Estimates for ideal, clean interfaces

ML-r2SCAN+rVV10 predicts that CuInO2(01-12)/HfSiO4(100) has a W_sep of 1.45 J/m². ML-r2SCAN+rVV10 predicts that P-4m2 CdZnTe2(100) [zincblende (110)] on I-42d CuInS2(110) has a W_sep of 0.43 J/m². ML-r2SCAN+rVV10 predicts that TiAl3(112)/SrSb2O6(10-12) (remark: this method failed a lab check: work of separation) has a W_sep of 2.22 J/m². ML-r2SCAN+rVV10 predicts that Pt(111) on SrF2(111) (remark: this method failed a lab check: a work of adhesion's change between two substrates) has a W_sep of 0.58 J/m². ML-r2SCAN+rVV10 predicts that Cmcm ScGe(001) on P63/mmc Zr(10-11) has a W_sep of 2.73 J/m². ML-r2SCAN+rVV10 predicts that Si3Ge(110) [diamond structure (100)]/CaZnF4(001) has a W_sep of 1.24 J/m². ML-r2SCAN+rVV10 predicts that Ti(0001) on Si-terminated La2SiO5(010) (remark: this method failed a lab check: a work of adhesion's change between two substrates) has a W_sep of 1.72 J/m². ML-r2SCAN+rVV10 predicts that BaSnO3(100)/BiInO3(110) has a W_sep of 1.44 J/m². ML-r2SCAN+rVV10 gives Ba2SnO4(001)/PbSe(100) a W_sep of 0.89 J/m². ML-r2SCAN+rVV10 predicts that Cu(111) on α-silicon nitride-type Si3N4(0001) (remark: this method failed its lab check) has a W_sep of 1.75 J/m². ML-r2SCAN+rVV10 gives NbAs(101)/TiRu(110) a W_sep of 3.63 J/m². ML-r2SCAN+rVV10 predicts that YNi2(100)/hexagonal CdS(11-20) (remark: this method failed a lab check: work of separation) has a W_sep of 2.46 J/m². ML-r2SCAN+rVV10 predicts that Co2Al9(001)/BaZrO3(110) (remark: this method failed a lab check: work of separation) has a W_sep of 1.57 J/m². ML-r2SCAN+rVV10 gives FeCo(110)/CuSbS2(001) (remark: this method failed a lab check: work of separation) a W_sep of 2.35 J/m². ML-r2SCAN+rVV10 gives LaSn3(100)/TiIr3(100) a W_sep of 3.68 J/m². ML-r2SCAN+rVV10 gives Bi(0001)/HoHg(111) a W_sep of 1.8 J/m². ML-r2SCAN+rVV10 gives Sn(100)/P(010) (remark: this method failed a lab check: work of separation) a W_sep of 0.48 J/m². ML-r2SCAN+rVV10 predicts that P63/mmc Ru(10-11) on Fm-3m MgS(100) (remark: this method failed a lab check: work of separation) has a W_sep of 1.75 J/m². ML-r2SCAN+rVV10 predicts that Ru(10-11)/CdAs2O6(10-10) (remark: this method failed a lab check: work of separation) has a W_sep of 2.98 J/m². ML-r2SCAN+rVV10 gives BaZnO2(10-10)/Nd2O3(01-11) a W_sep of 1.51 J/m². ML-r2SCAN+rVV10 gives ZrW2(110)/ZnSiN2(010) (remark: this method failed a lab check: work of separation) a W_sep of 3.14 J/m². ML-r2SCAN+rVV10 gives hexagonal Co(0001)/Lu2Si2O7(110) (remark: this method failed a lab check: work of separation) a W_sep of 0.97 J/m². ML-r2SCAN+rVV10 predicts that Ti2AlN(0001)/NiB(110) has a W_sep of 4.95 J/m². ML-r2SCAN+rVV10 predicts that PtSn2(110)/CaZrO3(001) (remark: this method failed a lab check: work of separation) has a W_sep of 0.7 J/m². ML-r2SCAN+rVV10 gives R-3m CuAlO2(11-20) on Fm-3m Xe(111) a W_sep of 0.24 J/m². ML-r2SCAN+rVV10 predicts that Au(100)/LaBO3(101) (remark: this method failed a lab check: work of separation) has a W_sep of 0.66 J/m². ML-r2SCAN+rVV10 gives Co2Si(001)/SrCaSi(100) (remark: this method failed a lab check: work of separation) a W_sep of 1.68 J/m². ML-r2SCAN+rVV10 gives MoP(0001)/PrMg2(110) a W_sep of 3.37 J/m². ML-r2SCAN+rVV10 predicts that TbZn(100)/Ir2Si(010) has a W_sep of 4.33 J/m². ML-r2SCAN+rVV10 gives Rh(100)/Ta(110) a W_sep of 6.62 J/m². ML-r2SCAN+rVV10 gives NbAs(001)/Pt6Si5(001) a W_sep of 4.13 J/m². ML-r2SCAN+rVV10 predicts that Ta5Si3(211)/Ge4As2Te7(0001) (remark: this method failed a lab check: work of separation) has a W_sep of 2.25 J/m².